Formula  Symmetry  System  Method  Remark  Result
tetragonal GeO2(100) with an ErSb(100) overlayer  -  -  ML-r2SCAN+rVV10 with HSE06 band edges  this method failed a lab check; 4f levels left out  n-SBH -0.10 eV
BiGaWO6  P-31c  (0001) surface  ML-r2SCAN+rVV10  -  valence band maximum below the vacuum level 5.42 eV
TiCu2Al/ZnO(10-10)  -  -  ML-r2SCAN  -  interfacial energy γ -0.83 J/m²
Te in Cu at 500 K  -  -  ML-r2SCAN  -  free energy change per solute atom on segregation from the bulk to grain boundaries -0.96 eV